## Ti₃TaC₄ in Pm-3m, #221
ML-DFT-r2SCAN results
reflectivity for light of wavelength 650 nm: 39 %

## Sr2Ag4AlIn3 in P-4m2
ML-DFT-r2SCAN results
reflectivity for light of wavelength 650 nm: 75 %

## CoCuZn3Sn2 in P63/mmc
ML-DFT-r2SCAN results
reflectivity for light of wavelength 650 nm: 61 %

## PtTi₂Rh in Immm, #71
ML-DFT-r2SCAN results
reflectivity for light of wavelength 650 nm: 57 %

## Sr₆Zn₅SnPt₁₂ in Ama2, #40
ML-DFT-r2SCAN results
reflectivity for light of wavelength 650 nm: 57 %

## TbMg₂As₃P₄ in I4/mmm, #139
ML-DFT-r2SCAN results
reflectivity for light of wavelength 650 nm: 44 %

## CoTi₂S₄ in P-1, #2
ML-DFT-r2SCAN results
reflectivity for light of wavelength 650 nm: 38 %

## ScNiSnAsPd in Pmmn
ML-DFT-r2SCAN results
reflectivity for light of wavelength 650 nm: 53 %

## SrNi₄Ge₆ in I-42m, #121
ML-DFT-r2SCAN results
reflectivity for light of wavelength 650 nm: 55 %

## Sc₄Ag₃Ga in Im-3m, #229
ML-DFT-r2SCAN results
reflectivity for light of wavelength 650 nm: 46 %

## NbGa₂As in I4/mmm, #139
ML-DFT-r2SCAN results
reflectivity for light of wavelength 650 nm: 51 %

## In₇Ga₄SiAg₆Ir₂ in P-1, #2
ML-DFT-r2SCAN results
reflectivity for light of wavelength 650 nm: 68 %